Output of a DFT surrogate for known or invented materials:

film of Pt(111) on MgTiO3(10−14); ML-r2SCAN+rVV10 with HSE06 band edges; φ_Bn 1.90 eV
film of NiAl(110) on LiTaO3(11−20); ML-r2SCAN+rVV10 with HSE06 band edges; φ_Bn 1.14 eV
film of Pd(001) on Sc2O3(110); ML-r2SCAN+rVV10 with HSE06 band edges; φ_Bn 2.94 eV
CoAl(110) on BaF2(110) (fluorite structure); ML-r2SCAN+rVV10 with HSE06 band edges; φ_Bn 3.26 eV